Estimates, from a fitted model

compound | ML-estimated Young's modulus E [gigapascals]
Ti3Zr2O3N2 is 296
LaYb2NbSe7 is 78
Ce4HfTa4As is 93
Rh0.92Ru0.08 is 372
Ta0.8V0.2N is 509
Ir6Ru7 is 490
RbFeSb is 34.1
La4Si3 is 76
BFe3O is 242
Ta0.2Fe0.8 is 246
Nb3.87Ge0.13 is 97
Hf2Ta3Ti3V3Au6 is 178
Pt4.47Rh1.53 is 216
GaMoSe is 107
Ge0.0061Ga0.6039Ni0.46Co0.93 is 175
Sm2BaPr2O7 is 150
Mn2CO is 189
hexagonal Mo0.26Pb0.74O1.23Se0.77 (P-6m2) is 42.3
Ti3Ge0.63Si0.37C2 is 317
ScTl3 is 39.9
ZnNiGe is 130
AlCNiTi3 is 248
Al4S3 is 83
CuSbTeO is 53